Estimates, from a fitted model

# ML-estimated average volume per atom [Å³ per atom]; ML-estimated melting point T_m [K]; ML-estimated Debye temperature [kelvin]
Mn4Yb8Ba5O21 = 14.1, 1986, 330
SrP10O15 = 15.6, 677, 310
triclinic Li2Cr4PtH6C4O3 [P-1, No. 2] = 9.7, 1099, 430
GeTeAlCo3Se = 16.3, 1206, 300
tetragonal AuSc3 [P4/mmm, No. 123] = 22, 1537, 250
Li3Ca0.26Sr0.74MnN3 = 11.5, 1339, 520
K3BaGaP4O14 [P21] = 15.0, 1228, 380
C9H4Cl3BrO = 14.4, 481, 200
SrBF5 = 12.6, 780, 350
Rh2Sm5 = 27, 1148, 170
RbV4S8ClO24 = 14.5, 756, 310
AsWOF9 = 15.1, 374, 190
Na6SO6 = 13.2, 1076, 430
TaFe3H3Se2O11 = 11.9, 1077, 360
AgBe2Rb3Br8 = 32, 686, 130
K5Eu2Ti4O13F = 14.5, 1710, 410